trigonal MgZn₇O₈ in P3m1, point defect Ni_Zn by an ML model of the study of a defect (r2SCAN, against HSE06's band edges) (remark: further charges may be stable) -> defect formation energy at mid-gap under the most favorable growth conditions 0.44 eV
orthorhombic Zr₆Ga₆Ni₁₄Pt₁₃ in Ccce by ML-HSE06 -> estimated bandgap energy 0.00 eV
CsAgSiAs2 in Cmme by ML-r2SCAN+rVV10 -> effective mass (holes) 0.45 m_0
tetragonal MnTaVO₆ in P4̄b2 by ML-r2SCAN+U -> modulus of rigidity 77 GPa
trigonal Sr₆LaTh₃Al₆Pd₁₅ in P3̄m1 by ML-r2SCAN -> estimated bandgap energy 0.00 eV
YVRhCu in P4mm by ML-r2SCAN -> bare plasma frequency ωpl 2.81 eV
orthorhombic Ga₂S₃ in Cmc2₁, (151) surface by ML-r2SCAN+rVV10 -> E_surf 0.54 J m-2
cubic Zr₃Mn₃CdFe₃Ge₃Au₃ in F4̄3m by ML-r2SCAN -> estimated bandgap energy 0.00 eV
orthorhombic NiSb₅₆S₂₂ in Pnma by ML-r2SCAN+rVV10 -> bare plasma frequency ωpl 0.80 eV
Mg2Ir in Fm-3m by ML-PBEsol with spin–orbit coupling -> electron-phonon resistivity at 300 K 17.2 micro-ohm cm
film of Co₂MnGe(100) on K₂O(111) by ML-r2SCAN+rVV10 (remark: this method failed a lab check) -> work of separation 0.59 J m-2
amorphous (MgO)₀.₆₆₃(SiO₂)₀.₂₃₂(Al₂O₃)₀.₁₀₅ by ML-r2SCAN (remark: a learned potential made the glass) -> formation energy -2.94 eV per atom
orthorhombic Sn₂GeO₄ in Pbam, (111) surface by ML-r2SCAN+U -> ionization energy 5.15 eV
film of WN(101̄0) on t-ZrO₂(001) by ML-r2SCAN+rVV10 (remark: this method failed a lab check) -> work of separation 1.53 J m-2
ZrSiS–monolayer GaSe interface by ML-r2SCAN+rVV10 -> unrelaxed interfacial cleavage energy 0.27 J m-2
Ba9O4Br10 in P4/n, (001) surface, from the bulk band edges by ML-r2SCAN+rVV10 -> ionization energy 5.54 eV